Machine-learning estimates, not calculations

BAs, substitutional Nb on the B sublattice diffusing with a B vacancy carrying total charge -1, zinc-blende
functional: estimated HSE06
migration energy: 3.91 eV

zinc-blende ZnS, Cl_S substitution beside a C_S substitution
functional: ML-predicted HSE06
E_B (neutral): 2.85 eV

monoclinic HfO2 (P21/c), C substituting for Hf with the P_Hf substitutional defect as its nearest neighbour
functional: estimated HSE06
complex binding energy with E_F at mid-gap: 1.22 eV

monoclinic ZrO2, Ag on Zr's site next to Si on Zr's site
functional: surrogate HSE06
association energy for Ag_Zr(0) + Si_Zr(0) → Ag_Zr–Si_Zr(0): 1.06 eV

β-Ga2O3, vacancy on the Ga sublattice as a nearest neighbour of an interstitial O atom
functional: ML-estimated HSE06
pair binding energy (v_Ga(+1) + O_i(0) → v_Ga–O_i(+1)): 2.24 eV

wurtzite AlN (P63mc), Mn at an Al site paired with a Mn_Al substitution
functional: ML-HSE06
remark: shallow levels aren't counted
transition level above valence band (-1/-2): 3.06 eV

alpha-GaN, Ge on Ga's site next to Ta on Ga's site
functional: estimated HSE06
charge-conserving binding energy for Ge_Ga(+1) + Ta_Ga(+2) → Ge_Ga–Ta_Ga(+3): -0.88 eV

bixbyite In2O3, interstitial Cr next to interstitial Li
functional: ML-estimated HSE06
complex binding energy, Cr_i(0) + Li_i(+1) → Cr_i–Li_i(+1): 0.28 eV

alpha-quartz SiO2, one Se atom in place of a host O atom adjacent to Al substituting for Si
functional: ML-predicted HSE06
remark: shallow levels aren't counted
ε(+3/+2) above the valence band maximum: 0.89 eV

θ-Al2O3, substitutional Ta on the Al site and Sn substituting for Al on neighbouring sites
functional: ML-HSE06
binding energy (positive if they attract) (Sn_Al(-1) + Ta_Al(-1) → Sn_Al–Ta_Al(-2)): 0.63 eV

rutile GeO2, complex of aluminum replacing a germanium atom and copper at a germanium site
functional: estimated HSE06
remark: shallow levels aren't counted
ε(-1/-2) referenced to the valence band edge: 1.26 eV

4H-SiC, B on C's site next to interstitial Be
functional: ML-predicted HSE06
remark: shallow levels aren't counted
+1/-1 level relative to the VBM: 2.81 eV

MgO (Fm-3m), complex of one Ge atom in place of a host Mg atom and C occupying one Mg site at nearest-neighbour separation
functional: ML-predicted HSE06
remark: shallow levels aren't counted
location of ε(+1/0) above the valence band edge: 4.15 eV

hafnon, HfSiO4, Ge at a site normally held by Hf adjacent to one N atom in place of a host O atom
functional: ML-estimated HSE06
binding energy (positive if they attract) (Ge_Hf(0) + N_O(+4) → Ge_Hf–N_O(+4)): 1.63 eV

GaAs (F-43m), W migration by the interstitial mechanism, zinc-blende, charge +2
functional: estimated r2SCAN
diffusion barrier: 1.33 eV

β-Si3N4 (P63/m), La_Si-Li_Si pair
functional: ML-predicted HSE06
binding energy of the -2 complex: 1.09 eV

diamond cubic Si (Fd-3m), Cl_i-Ni_i complex
functional: ML-HSE06
remark: shallow levels aren't counted
+1/0 ionization level above the VBM: 1.02 eV

zinc-blende CdTe (F-43m), Ag substituting for Cd next to the W_Cd substitutional defect
functional: estimated HSE06
remark: shallow levels aren't counted
transition level above valence band (0/-1): 1.28 eV

SnO (P4/nmm), Zr atom at an interstitial site in charge state +2, tetragonal
functional: ML-r2SCAN
rate-limiting migration barrier: 1.11 eV

cubic BN, Li_i interstitial beside a N vacancy
functional: ML-estimated HSE06
binding energy (positive if they attract) (v_N(-1) + Li_i(0) → v_N–Li_i(-1)): 4.22 eV

diamond-cubic Ge, Pt_Ge-Cu_i pair
functional: surrogate HSE06
pair binding energy (Pt_Ge(-1) + Cu_i(+1) → Pt_Ge–Cu_i(0)): 0.63 eV